Estimated by a model fitted to DFT

| crystal | space group | case | functional | result |
|---|---|---|---|---|
| magnesium oxide MgO | Fm-3m | Cl_O-Na_Mg associate | ML-estimated HSE06 | pair binding energy (positive means attraction) for Fermi energy at the valence band edge 0.45 eV |
| GaAs | F-43m | Hf migration by the interstitial mechanism, zinc-blende, charge 0 | surrogate HSE06 | migration barrier 1.64 eV |
| 2H-WSe2 | P63/mmc | Ti on W's site next to interstitial Ni | ML-estimated HSE06 | pair binding energy (positive means attraction) for Fermi energy at the conduction band edge 0.39 eV |
| ZnSe | F-43m | W migration by the vacancy mechanism, zinc-blende, on Zn's site, paired with a vacancy of Zn, charge +2 | surrogate HSE06 | migration barrier 2.03 eV |